Machine-learning estimates for materials that may not exist (not first-principles results).

Na3VMg2(HTaMg6)·5H2O (P-1)
functional: ML-HSE
predicted energy gap: 1.29 eV